ML-r2SCAN+rVV10 predicts that C₆H₈Be₂F₆N₄ in C2/c has an average speed of sound of 2.8 km/s.
ML-r2SCAN+rVV10 predicts that Cs2CdO2 in I4/mmm has a density of 5.0 g/cc.
ML-r2SCAN+SOC predicts that PbSn₂O₄ in Pnma has a SOC-induced valence-band spin splitting of 0.0 meV.
ML-r2SCAN+rVV10 predicts that Tl₁₇Cl₁₇S₂ in P-1 has a density-of-states mass of conduction electrons of 1.0 mₑ.